These calculated values have been blurred a little, so none is exact.

Here the binding energy for neutral pair from neutral constituents (positive means attraction) for a V_{O}-Hᵢ pair in wurtzite beryllium oxide is given by approximate HSE06 as 2.21 eV.
The approximate HSE06 number for the binding energy for neutral pair from neutral constituents (positive means attraction) of a S_{C}-Hᵢ pair in 4H-silicon carbide is about 2.7 eV.
The entry for a Hf_{In}-Hf_{In} pair in monoclinic IGZO (#10, an ordered alloy) records the approximate HSE06 binding energy for neutral pair from neutral constituents (positive means attraction) as about 0.31 eV.
[approximate HSE06] The binding energy for neutral pair from neutral constituents (positive means attraction) for a F_{S}-V_{Mo} pair in 2H-molybdenum disulfide is 2.23 eV.
The approximate HSE06 value of the binding energy for neutral pair from neutral constituents (positive means attraction) for an Al_{Hf}-F_{O} pair in baddeleyite-type hafnium oxide is 5.38 eV.
Estimated binding energy for neutral pair from neutral constituents (positive means attraction) for a Fᵢ-Hᵢ pair in alpha-quartz silica (#154) (remark: F_i can rearrange into a lower defect) (approximate HSE06): about 5.92 eV.
With exchange and correlation described by approximate HSE06, the binding energy for neutral pair from neutral constituents (positive means attraction) for a N_{O}-Hᵢ pair in rhombohedral perovskite lanthanum aluminate is about 4.70 eV.
In the case of an Al_{Si}-N_{Si} pair in silicon, the binding energy for neutral pair from neutral constituents (positive means attraction) from approximate HSE06 is 2.29 eV.
What does approximate HSE06 give for the binding energy for neutral pair from neutral constituents (positive means attraction) of B on Si's site next to In on Si's site in diamond cubic Si (Fd-3m)? about 0.44 eV.
